* AgCd₂AlSe₄ (space group I4̄2m, tetragonal), Cd_Ag center: ML-r²SCAN+rVV10 with HSE06 band edges (remark: further charges may be stable) transition level ε(+/0) measured from the VBM 1.8 eV
* LiBaBiCl₆ (space group P312, trigonal), Va_Li center: ML-DFT-HSE06 (remark: further charges may be stable) transition level ε(+/0) measured from the VBM 0.6 eV